Machine-learning estimates for known or invented materials

ML-DD-RSH-CAM predicts that a native Fe interstitial (Fe_i) in InFeO3 (R-3, #148) (remark: further charges may be stable) has a donor level (0/+) above Ev of 4.1 eV. ML-r2SCAN+rVV10 predicts that AgYAt4 (I-4) has a mh* of 1.2 m₀. ML-r2SCAN with HSE06 band edges predicts that Ni2In in contact with β-Ga2O3(001) (remark: this method failed a lab check) has an electron injection barrier of 0.9 eV. an ML model of a learned potential gives amorphous Al73As18Y9 oxide a mass density (ρ) of 3.4 g cm⁻³. ML-r2SCAN+rVV10 predicts that Ba7Br2Cl12 (P-6, #174) has a shear modulus of elasticity of 16 GPa. ML-r2SCAN gives MgRh2Ir (Cmmm, #65) a bulk modulus K of 222 GPa. ML-HSE06 with spin–orbit coupling predicts that AlAs/InAs0.5P0.5 on CdS0.625Te0.375(001) (remark: this method failed a lab check) has a hole barrier from AlAs into InAs0.5P0.5 of -0.1 eV. ML-r2SCAN predicts that the (10-11) surface of FrPd3Hg2 (P6/mmm) has a workfunction of 3.6 eV. ML-HSE06 predicts that Rh2ScCrO6 (P-1, #2) has an estimated band gap of 2.8 eV. ML-r2SCAN+rVV10 predicts that Po and Zn on each other's sites in Zn4PoSe3 (P-43m) (charge: 0) has a formation energy of a pair of neighbouring anti-site defects of 4.6 eV. ML-r2SCAN gives amorphous 42SiO2-41WO3-17ZrO2 (mol%) (remark: a learned potential made the glass) a low-frequency dielectric constant of 8. ML-r2SCAN+rVV10 predicts that amorphous Mo85Al15 oxynitride with 10% N (remark: a learned potential made the glass) has a Young's modulus (Y) of 59 GPa. ML-r2SCAN+rVV10 gives Ti2PTe2 (R-3m, #166) an estimated band gap of 0.0 eV. ML-r2SCAN predicts that a C21H17ClFN3O2(100) slab (P1, #1) has an E_surf of 0.1 J m⁻². ML-r2SCAN with HSE06 band edges predicts that Ge substituting for S (Ge_S) in sodalite-type Mg4P6N12S (remark: further charges may be stable) has a donor level (0/+) above Ev of 2.1 eV. ML-r2SCAN gives Sc3ZrN (Pm-3m, #221) an unscreened plasma frequency of 2.8 eV.